Predictions of a model fitted to DFT for possibly hypothetical materials (not calculations).

According to ML-r2SCAN shifted to the HSE06 gap, MgZnTeS (P3m1) has a η$_{max}$ of an ideal 0.5 μm thick solar cell (direct transitions only) of 9.9 %.